Machine-learning estimates, not calculations

| Formula | Method | Remark | Work of separation [J/m²] |
|---|---|---|---|
| tetragonal ZrS(001) on monoclinic HfZrO4(001) [ferroelectric hafnia (100)] | estimated r²SCAN+rVV10 | this method failed a lab check: work of separation | 1.87 |
| Pnma Ir2Si(001) on P63/mmc Ta3AlC2(0001) | estimated r²SCAN+rVV10 | - | 5.41 |
| I41/amd Mo2N(100) on Pm-3m YZn(111) | estimated r²SCAN+rVV10 | - | 2.82 |
| cubic MgAg(111) on tetragonal Ta2Se(001) | estimated r²SCAN+rVV10 | - | 0.75 |